Machine-learning estimates, not calculations

According to ML-r²SCAN+rVV10, V-ended A15-structured V3Si(001) covered by Zn(0001) (remark: this method has passed no lab check, and failed one on pairs that react) has a work of separation of 3 J/m².
At the ML-r²SCAN+rVV10 level, a film of Tc(10-10) [P63/mmc] on ScGe(111) [Cmcm] shows a work of separation of 3.4 J/m².
According to ML-r²SCAN+rVV10, a film of NbSi2(10-10) [P6222] on YbIn(110) [Pm-3m] has a work of separation of 2.4 J/m².
At the ML-r²SCAN+rVV10 level, a film of IrGe4(0001) [P3121] on Hf(0001) [P63/mmc] shows a work of separation of 4 J/m².
At the ML-r²SCAN+rVV10 level, bismite-structured Bi2O3(−101) covered by V(110) (remark: this method failed a lab check: a work of adhesion's change between two substrates) shows a work of separation of 3.2 J/m².
According to ML-r²SCAN+rVV10, P63/mmc Re(10-10) on I4/mmm MoSi2(101) has a work of separation of 4.4 J/m².
According to ML-r²SCAN+rVV10, a film of PtTe2(0001) [P-3m1] on CaTi2O4(010) [Cmcm] has a work of separation of 1.2 J/m².
At the ML-r²SCAN+rVV10 level, Pmn21 WTe2(001) on I41/amd Sn(100) shows a work of separation of 0.4 J/m².
According to ML-r²SCAN+rVV10, a film of YCuO2(11-22) [P63/mmc] on CuGaO2(01-12) [R-3m] has a work of separation of 1.2 J/m².
At the ML-r²SCAN+rVV10 level, a film of Cu3Au(111) [Pm-3m] on Mg2Si(111) [Fm-3m] (remark: this method failed a lab check: work of separation) shows a work of separation of 1.6 J/m².
At the ML-r²SCAN+rVV10 level, a film of Cu3Al(001) [Pmmn] on W(110) [Im-3m] shows a work of separation of 4 J/m².
At the ML-r²SCAN+rVV10 level, Fm-3m Pt(100) on P-4m2 HgCdTe2(001) [zincblende (100)] (remark: this method failed a lab check: work of separation) shows a work of separation of 2.1 J/m².
According to ML-r²SCAN+rVV10, P63/mcm Ti5Si3(0001) on Cmc21 K2S3(110) (remark: this method failed a lab check: work of separation) has a work of separation of 3 J/m².
According to ML-r²SCAN+rVV10, R-3m Ti8C5(01-12) on I4/mmm Sr3Ti2O7(001) (remark: this method failed a lab check: work of separation) has a work of separation of 1.3 J/m².
According to ML-r²SCAN+rVV10, C2/m CuAl(001) on Pnnm CuSe2(010) has a work of separation of 1.6 J/m².
At the ML-r²SCAN+rVV10 level, a film of HfSi2(010) [Cmcm] on TaSb2(10-1) [C2/m] shows a work of separation of 2 J/m².
According to ML-r²SCAN+rVV10, a film of SrPd5(10-10) [P6/mmm] on SnTe(100) [Fm-3m] (remark: this method failed a lab check: work of separation) has a work of separation of 2.4 J/m².
According to ML-r²SCAN+rVV10, Fm-3m Cu(111) on C2/c BiVO4(110) (remark: this method failed a lab check: work of separation) has a work of separation of 0.9 J/m².
According to ML-r²SCAN+rVV10, a film of Ag(100) [Fm-3m] on Gd2BiO2(101) [I4/mmm] has a work of separation of 1.1 J/m².
At the ML-r²SCAN+rVV10 level, a film of Pt5Se4(001) [P21/c] on YMg(110) [Pm-3m] shows a work of separation of 3 J/m².
At the ML-r²SCAN+rVV10 level, a film of Mg(10-10) [P63/mmc] on TiTe2(0001) [P-3m1] shows a work of separation of 0.8 J/m².
According to ML-r²SCAN+rVV10, a film of LiPb(01-12) [R-3m] on WC(11-20) [P-6m2] has a work of separation of 2.4 J/m².
At the ML-r²SCAN+rVV10 level, P4/mbm Mo3B2(100) on F-43m GaSb(110) (remark: this method failed a lab check: work of separation) shows a work of separation of 2.6 J/m².
According to ML-r²SCAN+rVV10, Zr-ended 211 MAX-structured Zr2SnC(0001) covered by Al(001) (remark: this method has passed no lab check, and failed one on pairs that react) has a work of separation of 3.8 J/m².
At the ML-r²SCAN+rVV10 level, a film of Zr2Se(100) [Pnnm] on Cu6Sn5(001) [C2/c] shows a work of separation of 1.7 J/m².
According to ML-r²SCAN+rVV10, a film of TaRu(110) [P4/mmm] on AlSb(100) [F-43m] (remark: this method failed a lab check: work of separation) has a work of separation of 2.3 J/m².
At the ML-r²SCAN+rVV10 level, a film of Cu3VSe4(110) [P-43m] on BaTiO3(010) [Amm2] shows a work of separation of 0.8 J/m².
According to ML-r²SCAN+rVV10, a film of Mo2C(010) [Pbcn] on LaSn3(110) [Pm-3m] has a work of separation of 2.8 J/m².
At the ML-r²SCAN+rVV10 level, a film of InAs(100) [F-43m] on Ca4P2O(001) [I4/mmm] shows a work of separation of 1 J/m².
According to ML-r²SCAN+rVV10, P63/mmc Hf3Al3C5(0001) on P63/mmc Ti(0001) has a work of separation of 3.4 J/m².
According to ML-r²SCAN+rVV10, a film of Ta2AlC(0001) [P63/mmc] on MoC(11-20) [P-6m2] has a work of separation of 5 J/m².
According to ML-r²SCAN+rVV10, a film of Ba2Nb5O9(001) [P4/mmm] on YSi2(10-11) [P6/mmm] has a work of separation of 0.9 J/m².